At the ML-r2SCAN+rVV10 level, HgZrSe3 (No. 11) shows an elastic tensor component C66 of 17.6 GPa.
At the ML-r²SCAN level, Pd9Si2Al (No. 123) shows an elastic tensor component C66 of 87.0 GPa.
At the ML-r²SCAN level, N4Rh3Ag (No. 123) shows an elastic tensor component C66 of 91.9 GPa.
At the ML-r²SCAN level, Y6Sn2OSe3 (C2/m) shows an elastic tensor component C66 of 39.9 GPa.
According to ML-r2SCAN+U, CoO(ONi) (No. 14) has an elastic tensor component C66 of 78.5 GPa.
According to ML-r²SCAN, RuSi4 (No. 21) has an elastic tensor component C66 of 107.5 GPa.
At the ML-r²SCAN level, Ir2AuSn (No. 139) shows an elastic tensor component C66 of 87.5 GPa.
At the ML-r²SCAN level, Zn2NiTe15Ru9 (No. 139) shows an elastic tensor component C66 of 53.9 GPa.
At the ML-r²SCAN level, MgInGa5 (P4/mmm) shows an elastic tensor component C66 of 9.4 GPa.
At the ML-r2SCAN+rVV10 level, SrRb2GeSe4 (I222) shows an elastic tensor component C66 of 9.7 GPa.
According to ML-r2SCAN+rVV10, La6Ge2SnSe3 (C2/m) has an elastic tensor component C66 of 27.6 GPa.
According to ML-r²SCAN, NdBO3 (No. 62) has an elastic tensor component C66 of 58.5 GPa.
At the ML-r²SCAN level, La2MnAl7 (No. 99) shows an elastic tensor component C66 of 54.8 GPa.
According to ML-r²SCAN, Sc3Ti2FeCu2W2 (No. 122) has an elastic tensor component C66 of 51.2 GPa.
According to ML-r2SCAN+rVV10, PbPdO6 (No. 1) has an elastic tensor component C66 of 26.9 GPa.
According to ML-r²SCAN, Ti3SnB16Ir12Pt4 (P4mm) has an elastic tensor component C66 of 115.2 GPa.